All values below are estimates from a machine-learned model of what the named method would give, not calculations or measurements. Some random noise has been added.

Within the ML-estimated r2SCAN approximation, the film-substrate work of separation (including relaxation, with the impurity remaining on the surface where it is more stable) for VC(110) (rock salt structure) covered first with 0.38 ML of B and then with Sn(100) (remark: not checked against measurements) takes the value about 0.64 J/m2.
Question: For Pd(111)/rock salt-type TiN(001) with a sheet density of 6.7e14 N atoms per cm² between film and substrate (remark: this method has passed no lab check, and failed one on pairs that react), what is the relaxed work of separation (impurity left on the energetically preferred surface) in ML-estimated r2SCAN+rVV10? Answer: 2.1 J/m².
Checked the ML-estimated r2SCAN work of separation (relaxed, with the impurity staying on whichever surface gives the lower energy) for an interface holding 6.0 atoms of B per square nanometre between Pt3Sn(111) and V-ended VB2(0001) (aluminium diboride structure) (remark: not checked against measurements) and got 4.30 J/m2.
The ML-estimated r2SCAN+rVV10 number for the relaxed separation work of the Ir(111)-on-RuB2(110) (ruthenium diboride structure) interface carrying 9.1 atoms of P per square nanometre (remark: this method has passed no lab check, and failed one on pairs that react) is 2.1 J/m².
Method: ML-estimated r2SCAN+rVV10; property: film-substrate work of separation (including relaxation, with the impurity remaining on the surface where it is more stable); structure: the Au(001)/rhenium diboride-type ReB2(10-10) boundary decorated with 6.2 N atoms per square nanometre (remark: this method has passed no lab check, and failed one on pairs that react); value: 1.9 J/m².
ML-estimated r2SCAN+rVV10 puts the relaxed film-substrate work of separation for the Ag(111)/HfO2(111) (baddeleyite structure) junction incorporating 12.3 atoms of C per square nanometre (remark: this method failed a lab check: a work of adhesion's change between two substrates) at 0.24 J/m2.
The ML-estimated r2SCAN functional places the separation energy per unit area (after relaxation, impurity kept on the side that minimizes the energy) for the Sb(0001)/RuB2(110) (ruthenium diboride structure) junction incorporating 7.6e14 atoms/cm² of C (remark: not checked against measurements) at 0.5 J/m².
Next is the Au(111)/YOF(0001) (rhombohedral oxyfluoride structure) interface with B at a coverage of 0.29 ML (remark: not checked against measurements), where ML-estimated r2SCAN puts the relaxed adhesion energy (work per area to split the interface, minimized over which surface keeps the impurity) at 0.3 J/m2.
Applied to the Rh(001)-on-scheelite-type BaWO4(001) interface carrying P at an areal density of 9.5 nm^-2 (remark: this method failed a lab check: a work of adhesion's change between two substrates), ML-estimated r2SCAN+rVV10 gives the impurity-modified work of separation as 0.50 J/m2.
Note on matlockite-type LaOBr(001) covered first with an amount of Cl equivalent to 3/4 ML and then with W(110) (remark: not checked against measurements): relaxed separation energy per unit area with ML-estimated r2SCAN is 0.1 J/m2.
We consider NiAl(110) bonded to ReB2(10-10) (rhenium diboride structure) with F at an areal density of 11.6 nm^-2 in between (remark: this method has passed no lab check, and failed one on pairs that react), for which the ML-estimated r2SCAN+rVV10 relaxed work of separation (impurity left on the energetically preferred surface) is 0.66 J/m2.
For the Pt(111)/baddeleyite-type ZrO2(001) interface after the addition of Cl at 2.8 atoms per nm² (remark: this method failed a lab check: a work of adhesion's change between two substrates), the work of separation expected from ML-estimated r2SCAN+rVV10 is 0.3 J/m².
